# Surrogate-model predictions for known or invented materials (not first-principles results)

crystal & space group & method & result \\
\hline
Pd$_6$Ir$_2$Sn$_{12}$In$_3$ZnSr$_8$ & P4mm, #99 & ML-r2SCAN & Young's modulus 65 GPa \\
Cu$_5$Pt$_2$Ir$_5$ & C222, #21 & ML-r2SCAN & interband ε2 (0.75 eV) 104 \\